Estimates, from a fitted model

Columns: ML-estimated total thermal conductivity [W/(m K)]; ML-estimated bulk modulus B [GPa]; ML-estimated Debye θ [K]; ML-estimated volume per atom [Å³]
CuSiTe: 10.0 49 244 22
CrS3Si: 2.78 40 337 19.2
R32 Pt3S2: 22.5 160 253 16.8
Nd2Mg3C3N2O17: 1.75 65 411 12.3
P-3m1 YbCd2Bi2: 1.47 43 142 30
CdTiN2: 7.9 150 415 12.7
P-6m2 Ta0.7Ti0.3N0.927: 32.7 330 610 10.5
Gd0.72Bi8.28S6O7.5: 0.92 61 223 19.4
Hg3P2Se8: 0.62 28 154 26
Sc3VNi2Bi2Te4: 1.26 61 210 23
NbTlCl6: 0.68 14 153 28
VTa4S8: 3.27 100 330 17.8
KAlSe2O8: 2.89 34 353 14.0
MgGe0.96Si0.04P2Yb0.02O0.03: 11.7 71 395 22
Cd0.84Sr0.16F2: 1.60 90 316 13.4
H2INO3: 1.10 15 197 13.4
Ca0.4Sr0.6F2: 3.95 72 409 15.1
Cs9SbTe6: 0.418 12 101 49
GaInSTe2: 0.91 32 191 30
Nb3SnTe6: 1.34 57 204 27
R-3 MoSiTe3: 1.67 42 220 27
Li3MnSb2S5: 1.05 37 261 20
SrFBaBiS3: 0.78 43 231 25
BeCr0.03Dy1.97O4: 3.57 150 436 12.8
F-43m Cd0.54TeHg0.46: 1.29 39 144 34
KAg3S2: 0.470 41 190 22
CdPb: 50 38 95.4 26
TbFe4Bi12: 2.33 65 163 25
Pb0.88Sr0.12Se: 0.92 51 176 29
Zr0.7Ti0.3CoO: 7.5 190 487 11.9
YBrO: 3.88 43 261 20
KAlSi: 6.5 35 353 26